Machine-learning estimates (not calculations):

## non-crystalline Al33.4Mg13O34.9N18.8
ML-r²SCAN+rVV10 results
remark: a learned potential made the glass
ρ: 3.0 g/cm3

## LaSmYMgO5Cl (#14)
ML-r²SCAN0 results
remark: 4f levels left out
estimated energy gap: 6.9 eV

## non-crystalline Ta-Hf-Lu-O (cation ratio Ta:Hf:Lu = 37:34:29)
ML-DFT-r2SCAN results
remark: a learned potential made the glass
static relative permittivity ε_r: 18

## Te5AsH10N3O4 (P212121)
ML-r²SCAN+rVV10 results
estimated energy gap: 1.6 eV

## Mn4Co3Ag3F25 (#25)
ML-DFT-HSE06 results
estimated energy gap: 0.5 eV

## film of InGaSb2 (001) [zincblende (100)] on Rb2Se (110), lattice match 2
ML-r²SCAN+rVV10 with HSE06 band edges results
valence-band offset (InGaSb2 minus Rb2Se): 1.7 eV

## BiHf15N8 (#44)
ML-r²SCAN+rVV10 results
formation energy from the elements: -1.3 eV/atom

## CuPd (Pm-3m), (100) surface
ML-DFT-r2SCAN results
γ_surf: 1.8 J/m^2

## ZnAg2 (P-3m1)
ML-DFT-r2SCAN results
G: 26 GPa

## ScB12 (110)/Na2PtO2 (011) stack
ML-r²SCAN+rVV10 with HSE06 band edges results
remark: this method failed a lab check
n-SBH: 1.3 eV

## CdZn7Se8 (#216), In on the Cd site, at the allowed chemical potentials that minimize its formation energy
ML-r²SCAN with HSE06 band edges results
remark: further charges may be stable
defect formation enthalpy with the Fermi energy at midgap: -0.3 eV

## Cs2NiMnS4 (#70)
ML-DFT-HSE06 results
estimated energy gap: 0.1 eV